1. PuMgCl₆ (space group P3̄1m): ML-r2SCAN+rVV10 hole effective mass 4.4 m0